According to ML-r2SCAN, Nd2PdPb (C2/c) has a formation energy of -0.8 eV per atom.
According to ML-r2SCAN, tetragonal Al1 Mo2 V2 (I4/mmm) has a formation energy of -0.2 eV per atom.
At the ML-HSE06 level, a-As–Sb–Se–S (10 at.% As, 26 at.% Sb, 34 at.% Se and 30 at.% S) (remark: a learned potential made the glass) shows an estimated gap without tail states of 1.9 eV.
At the ML-DD-RSH-CAM level, the point defect V_Sn in trigonal H1 La1 Mg1 Sn1 (P3m1) (remark: further charges may be stable) shows a transition level above valence band (+1/0) of 0.6 eV.
At the ML-r2SCAN level, hexagonal Be2 Re1 (P6/mmm) shows a plasma frequency of 7.0 eV.
At the ML-r2SCAN level, TiPdGe deposited on InAlP2 (110) shows an interface energy of 0.7 J/m².
At the ML-r²SCAN with HSE06's shift level, amorphous Si97P3 oxide (remark: a learned potential made the glass; this method failed a lab check) shows an estimated Tauc gap of 8.1 eV.
At the ML model of a dielectric-dependent hybrid with spin–orbit coupling level, the BiGaO3/K0.5Na0.5Nb0.5Sb0.5O3 interface (substrate: SrSn0.5Ti0.5O3(001)) (remark: this method failed a lab check) shows an electron barrier from the first layer into the second of 0.4 eV.
According to ML-r²SCAN+rVV10 with HSE06 band edges, a film of hexagonal Mg (10-10) on cubic TiCoSb (100) (remark: this method failed a lab check) has an electron barrier of 0.5 eV.
At the ML-r2SCAN level, tetragonal B3 Ge2 Li7 O12 (P-4) shows an electronic permittivity by r2SCAN of 2.8.
At the ML-r²SCAN and HSE06 level, orthorhombic As1 Ga1 Sr1 Te1 (Cmc2_1) shows an electronic permittivity of 8.
At the ML-r²SCAN with HSE06's shift level, a-SiHfAlOx (Si:Hf:Al = 60:31:9) (remark: a learned potential made the glass; this method failed a lab check) shows an estimated Tauc gap of 6.2 eV.
According to ML-r²SCAN+rVV10, triclinic As2 S4 Sr1 (P1) has a hole mass of 1.6 m_e.
According to ML-r²SCAN with HSE06 band edges, Ir2Si deposited on AlP (001) (remark: this method failed a lab check) has an electron barrier of 0.8 eV.
At the ML-r2SCAN level, monoclinic Ga1 O6 Pa1 Sr2 (P2_1/c) shows a mean electron effective mass of 33 electron masses.
According to ML-r²SCAN+rVV10, amorphous Ga50Zn21Si20In9 oxide (remark: a learned potential made the glass) has a density of 4.7 g/cm³.
At the ML-r2SCAN level, monoclinic Cu1 Ga4 Rh1 Sr12 (P2/c) shows a bulk modulus of 22 GPa.
According to ML-r²SCAN+rVV10 with HSE06 band edges, Fm-3m CaF2(110) on I-42m Zr3GeO8(001) has a valence offset (film less substrate) of -1.9 eV.
At the ML-r2SCAN level, orthorhombic Al1 Ca3 Cu6 Ge2 Sn3 (Cmmm) shows a formation energy of -0.4 eV per atom.
According to ML-r²SCAN+U, monoclinic Cu6 O19 Rb2 V5 (P2_1/c) has an estimated band gap of 1.3 eV.
At the ML-r²SCAN with HSE06's shift level, amorphous Al94Si6 oxynitride with 7% N (remark: a learned potential made the glass; this method failed a lab check) shows an estimated Tauc gap of 5.3 eV.
At the ML-r²SCAN+rVV10 level, the (231) surface of CrNi3Al8Sb12 (P1) shows a surface energy of 0.8 J/m².
At the ML-r²SCAN+U level, Ag2TiO3 (P63/mcm) shows a shear modulus of 27 GPa.
According to ML-r²SCAN+rVV10 with HSE06 band edges, Tl(0001) on SiC(11−20) (4H structure) has an electron barrier of 1.5 eV.